Properties predicted by machine learning for materials that may not exist (not first-principles results):

## Ca-Nb-Al compound CaNb₂Al₄ (I4/mmm)
ML-DFT-r2SCAN results
Fermi-level density of states: 0.635 per eV per atom

## tantalum rhodium silicide (Ta₂RhSi₂) (P4/mbm)
ML-DFT-r2SCAN results
Fermi-level density of states: 0.491 per eV per atom

## Yb₃Lu₂Mg₅Bi₂As₃ (P6₃/mmc)
ML-DFT-r2SCAN results
Fermi-level density of states: 0.238 per eV per atom

## La₂Pt₂Si₂Se (C2/m)
ML-DFT-r2SCAN results
Fermi-level density of states: 0.371 per eV per atom

## Pd₃GeAg (P-1)
ML-DFT-r2SCAN results
Fermi-level density of states: 0.326 per eV per atom

## Tb₂Ga₂NiSnPt₄ (P4/mmm)
ML-DFT-r2SCAN results
Fermi-level density of states: 0.505 per eV per atom

## Sc4Ga9Si3Ru4 (I4mm)
ML-DFT-r2SCAN results
Fermi-level density of states: 0.338 per eV per atom

## Mg-In-Cu-Ni compound Mg₃In₅Cu₂₃Ni (Amm2)
ML-DFT-r2SCAN results
Fermi-level density of states: 0.316 per eV per atom

## YSc19P3S11 (R-3m)
ML-DFT-r2SCAN results
Fermi-level density of states: 0.515 per eV per atom

## Gd₂Ti₃Al₁₀Cu₃Pd₃ (I-4m2)
ML-DFT-r2SCAN results
Fermi-level density of states: 0.338 per eV per atom

## zirconium titanium tin carbide (ZrTi₃Sn₂C₂) (P3m1)
ML-DFT-r2SCAN results
Fermi-level density of states: 0.452 per eV per atom

## titanium platinum silicide (Ti₂Pt₅Si) (Pbam)
ML-DFT-r2SCAN results
Fermi-level density of states: 0.596 per eV per atom

## Sc5CoNi4 (P4/mmm)
ML-DFT-r2SCAN results
Fermi-level density of states: 0.565 per eV per atom

## La₂ScGa₃Ge₂B (P3)
ML-DFT-r2SCAN results
Fermi-level density of states: 0.350 per eV per atom

## strontium copper germanide (Sr₄Cu₅Ge₃) (P-3m1)
ML-DFT-r2SCAN results
Fermi-level density of states: 0.286 per eV per atom

## niobium indium sulfide (Nb₃In₄S₁₀) (P2₁/m)
ML-r2SCAN+rVV10 results
Fermi-level density of states: 0.211 per eV per atom